These calculated values have been blurred a little, so none is exact

- 4H-SiC, complex formed by a scandium dopant on a silicon site and oxygen in an interstitial position: approximate HSE E_CBM - E(+1/0) 2.8 eV
- HfZrO4 (space group Pc, #7), complex formed by a carbon dopant on an oxygen site and a silicon dopant on a hafnium site, an ordered alloy: approximate HSE (remark: the host may rearrange around C_O–Si_Hf(+6); C_O–Si_Hf(+6) may not be converged) E_CBM - E(+6/+4) 3.33 eV